Machine-learning estimates, not calculations

Task: estimate the ML-HSE06 result for P_O–Ba_Hf in monoclinic hafnia (remark: shallow levels aren't counted).
Answer: E(5+/3+) - E_VBM 1.47 eV

Task: estimate the surrogate r2SCAN result for Ru migration by the interstitial mechanism in ZnTe (F-43m) (zinc-blende, charge 0).
Answer: migration barrier 0.88 eV

Q: What does surrogate HSE06 give for In_Hf–In_Hf in zircon-type hafnium orthosilicate?
A: The association energy for EF at the CBM (positive = bound) is -0.32 eV.

Task: estimate the ML-HSE06 result for N migration by the interstitial mechanism in ZnO (P63mc) (wurtzite, charge +3).
Answer: migration barrier 1.49 eV

Task: estimate the estimated r2SCAN result for Mn hopping between interstitial positions in cuprite copper(I) oxide (Pn3̄m, #224) (singly positive).
Answer: migration barrier 0.54 eV

Q: What does ML-HSE06 give for Sb on La's site next to a vacancy of Al in rhombohedral LaAlO3 (R-3c) (remark: shallow levels aren't counted)?
A: The E(3-/5-) - E_VBM is 5.12 eV.

Q: What does estimated HSE06 give for Re_Be–C_O in wurtzite beryllia (P6₃mc, #186)?
A: The association energy for C_O′′ + Re_Be• ⇌ (C_O-Re_Be)′ (positive = bound) is 3.5 eV.

Q: What does estimated HSE06 give for P_O–N_O in alpha-quartz silicon dioxide (P3₂21, #154)?
A: The association energy for EF at the VBM (positive = bound) is 2.23 eV.

Task: estimate the estimated HSE06 result for the complex formed by vanadium in an interstitial position and F in an interstitial position in IGZO (InGaZnO₄) (P2/m, #10) (alloy with ordered site occupancy).
Answer: association energy for Fᵢ′ + vanadiumᵢ••• ⇌ (Fᵢ-vanadiumᵢ)•• (positive = bound) 1.53 eV

Task: estimate the surrogate HSE06 result for Fᵢ–O_Al in theta-aluminum oxide.
Answer: association energy for O_Al× + Fᵢ′ ⇌ (O_Al-Fᵢ)′ (positive = bound) 1.45 eV

Q: What does ML-predicted HSE06 give for Clᵢ–B_Mg in periclase (magnesia)?
A: The association energy for EF at the CBM (positive = bound) is 1.93 eV.

Q: What does surrogate HSE06 give for P-vacancy-assisted migration of P-site O in zinc blende gallium(III) phosphide (F4̄3m, #216) (doubly positive)?
A: The migration barrier is 2.63 eV.

Q: What does ML-estimated HSE06 give for Mg_In–Ga_P in zinc blende indium(III) phosphide (F4̄3m, #216) (remark: shallow levels aren't counted)?
A: The E(3+/+) - E_VBM is 0.39 eV.

Task: estimate the ML-estimated HSE06 result for B on Al's site next to Se on N's site in wurtzite AlN (P63mc).
Answer: association energy for B_Al× + Se_N× ⇌ (B_Al-Se_N)× (positive = bound) 1.35 eV

Task: estimate the surrogate HSE06 result for Re_Zr–Cl_O in monoclinic zirconium dioxide (P2₁/c, #14).
Answer: association energy for Cl_O• + Re_Zr• ⇌ (Cl_O-Re_Zr)•• (positive = bound) 0.02 eV

Q: What does ML-HSE06 give for Crᵢ–Sb_Si in diamond cubic silicon (Fd3̄m, #227)?
A: The association energy for Sb_Si• + Crᵢ× ⇌ (Sb_Si-Crᵢ)• (positive = bound) is 0.08 eV.

Q: What does ML-HSE06 give for C on Se's site next to N on Se's site in 2H-WSe2 (P63/mmc)?
A: The association energy for C_Se× + N_Se× ⇌ (C_Se-N_Se)× (positive = bound) is 0.34 eV.

Task: estimate the ML-HSE06 result for Cd on Ga's site next to interstitial Cu in wurtzite GaN (P63mc) (remark: shallow levels aren't counted).
Answer: E(+/0) - E_VBM 1.15 eV

Q: What does ML-predicted HSE06 give for Cuᵢ–P_Ge in diamond-cubic germanium (remark: shallow levels aren't counted)?
A: The E(2+/0) - E_VBM is 0.53 eV.

Q: What does ML-estimated HSE06 give for Ti on Sn's site next to a vacancy of O in rutile SnO2 (P42/mnm) (remark: shallow levels aren't counted)?
A: The E(+/0) - E_VBM is 2.71 eV.

Q: What does ML-predicted HSE06 give for Sb_Si–Cr_Si in zinc blende SiGe (alloy with ordered site occupancy)?
A: The association energy for Cr_Si× + Sb_Si• ⇌ (Cr_Si-Sb_Si)• (positive = bound) is 0.09 eV.

Task: estimate the ML-estimated r2SCAN result for Ti-vacancy-assisted migration of Ti-site Cl in C54 titanium disilicide (Fddd, #70).
Answer: migration barrier 3.91 eV

Q: What does ML-r2SCAN give for Al-vacancy-assisted migration of Al-site As in fcc aluminum (Fm3̄m, #225)?
A: The migration barrier is 0.81 eV.

Q: What does surrogate HSE06 give for Al migration by the interstitial mechanism in HfZrO4 (Pc) (ordered ferroelectric, charge +1)?
A: The migration barrier is 2.12 eV.

Q: What does ML-HSE06 give for Y_Mo–Ni_Mo in 2H-molybdenum disulphide?
A: The association energy for EF at the VBM (positive = bound) is 0.48 eV.

Q: What does ML-HSE06 give for Kᵢ–v_C in carbon (C) (Fd3̄m, #227)?
A: The association energy for v_C′ + Kᵢ• ⇌ (v_C-Kᵢ)× (positive = bound) is 4.7 eV.

Task: estimate the ML-estimated HSE06 result for Feᵢ–Cl_C in 3C-silicon carbide (F4̄3m, #216).
Answer: association energy for EF at the VBM (positive = bound) -2.12 eV

Task: estimate the ML-estimated HSE06 result for Ge on Y's site next to Sc on Y's site in cubic Y2O3 (Ia-3).
Answer: association energy for neutral pair from neutral constituents (positive = bound) 0.19 eV

Q: What does ML-predicted HSE06 give for Sr_Ca–Se_F in α-calcium fluoride?
A: The association energy for Se_F′ + Sr_Ca× ⇌ (Se_F-Sr_Ca)′ (positive = bound) is 0.35 eV.

Q: What does estimated HSE06 give for Fᵢ–Lu_Sn in alpha-stannous oxide (remark: shallow levels aren't counted)?
A: The E(-/2-) - E_VBM is 0.43 eV.

Task: estimate the ML-estimated HSE06 result for Ti_B–Ga_B in cubic boron arsenide (F4̄3m, #216).
Answer: association energy for Ga_B× + Ti_B• ⇌ (Ga_B-Ti_B)• (positive = bound) 0.02 eV

Q: What does estimated HSE06 give for Hᵢ–Sc_Ti in rutile titania (remark: shallow levels aren't counted)?
A: The E(0/-) - E_VBM is 3.16 eV.